Output of a DFT surrogate for real and hypothetical materials:

formula  symmetry  case  functional  remark  result
BiGaS3  Pnma  S migration by the vacancy mechanism, charge: -2, path: the easiest  ML-HSE06 on a learned potential's paths  -  migration barrier E$_{m}$ 0.84 eV
Hf$_{8}$Os$_{7}$Re  Pm$\bar{3}$m  -  ML-r²SCAN  -  ΔE$_{f}$ -0.73 eV/atom
Ba$_{2}$Ca$_{6}$Cu$_{6}$Si$_{3}$  Pnma  single Ca ↔ Si site swap, charge: 0  ML-r²SCAN  -  site-exchange energy for two neighboring atoms 1.97 eV
Hg$_{2}$NNbO$_{3}$  Immm  -  ML-r²SCAN  -  hole effective mass m$_{p}$* 0.77 m₀
Pmc2$_{1}$ InGaN$_{2}$(100) [wurtzite (11-20)]/I4$_{1}$/amd BaCu$_{2}$O$_{2}$(001) heterostructure  -  -  ML-r2SCAN+rVV10 with HSE06 band edges  -  VBO (InGaN$_{2}$ − BaCu$_{2}$O$_{2}$) 0.48 eV
Mg$_{0.5}$Hg$_{0.5}$Te/InSb, coherently strained to (001)-oriented Zn$_{0.25}$Mg$_{0.75}$Te  -  -  ML-HSE06 with spin–orbit coupling  this method failed a lab check  VBO (Hg$_{0.5}$Mg$_{0.5}$Te − InSb) -0.77 eV
Fe$_{2}$O$_{6}$ScTi  R3  -  ML-r2SCAN+U  -  hole effective mass m$_{p}$* 18.5 m₀
PtAg  P4/nmm  Pt and Ag on each other's sites, charge: 0  ML-r²SCAN  -  site-exchange energy for two neighboring atoms 0.43 eV
Ca$_{2}$N$_{3}$SnSr  Pc  temperature: 300  ML-r²SCAN  -  directionally averaged lattice thermal conductivity κ$_{l}$ at 300 K for a monoisotopic composition (Peierls–Boltzmann equation, r2SCAN) 2.54 W m⁻¹ K⁻¹
VPd3 on InP(001)  -  -  ML-r²SCAN  -  interface energy E$_{int}$ -0.06 J m-2
Ag$_{2}$O$_{8}$PdSe$_{2}$  P$\bar{1}$  (011)-oriented surface, from the bulk band edges  ML-HSE06  -  ionisation energy 7.30 eV
Pb$_{0.5}$Sr$_{0.5}$HfO$_{3}$/NaNbO$_{3}$, coherently strained to (001)-oriented SrSnO$_{3}$  -  -  an ML model of a dielectric-dependent hybrid with spin–orbit coupling  this method failed a lab check  CBO (NaNbO$_{3}$ − Sr$_{0.5}$Pb$_{0.5}$HfO$_{3}$) -1.73 eV
bilayer of Nb$_{3}$Cl$_{8}$  -  -  ML-r2SCAN+rVV10  this method failed a lab check  ideal work of separation 0.232 J m-2
CoPd$_{23}$Ti$_{8}$  P4/mmm  -  ML-r²SCAN  -  ΔE$_{f}$ -0.62 eV/atom
TbHg14H17C6N12O21  P-1  -  ML-HSE06  4f levels left out  predicted bandgap energy 3.04 eV
non-crystalline Ge$_{29}$Sb$_{14}$Se$_{57}$  -  -  an ML model of a learned potential  -  mass density 4.70 g/cm^3